Estimates, from a fitted model

For each compound: ML-estimated shear modulus μ [gigapascals]; ML-estimated bulk modulus B [GPa]
CeFeSi₂ | 67 112
InAs₀.₃₆P₀.₆₄ (F4̄3m, no. 216) | 32.5 65
Fe₂.₉₂₅Ca₀.₀₈₁Mg₀.₀₆₉Al₁.₁₅Pb₀.₇₅Si₃O₁₂ | 57 125
Ta2In | 78 157
Nd4Bi6Te2C3S7 | 21.5 44.9
NiNbCo (Im-3m) | 89 212
Al2Fe | 89 134
LuSi₆ (P4/nbm, no. 125) | 59 98